Surrogate-model predictions

Within surrogate r2SCAN+rVV10, W(110) deposited on NaCl(110) (rock salt type) (remark: this method failed a lab check: a work of adhesion's change between two substrates) is found to have an interface separation energy of 0.64 J/m2.